Within ML-r2SCAN, Y2Sc3AlO9 (Imm2) is found to have an elastic stiffness constant C33 of 266 GPa.

Ca2Ir2LaAl3 (Cm) was studied in ML-r2SCAN, where its elastic stiffness constant C33 equals 97 GPa.

Within ML-r2SCAN, VPt2Ag (P4/mmm) is found to have an elastic stiffness constant C33 of 243 GPa.

Within ML-r2SCAN, CrIr6Ga (P4/mmm) is found to have an elastic stiffness constant C33 of 466 GPa.

ScPd4In3 (I4/mmm) was studied in ML-r2SCAN, where its elastic stiffness constant C33 equals 162 GPa.

Within ML-r2SCAN+rVV10, Ba5SeAs2 (I4/mcm) is found to have an elastic stiffness constant C33 of 47 GPa.

NaSrFe4As4 (P4/mmm) was studied in ML-r2SCAN, where its elastic stiffness constant C33 equals 73 GPa.

Within ML-r2SCAN, LaCuZn (P-62m) is found to have an elastic stiffness constant C33 of 89 GPa.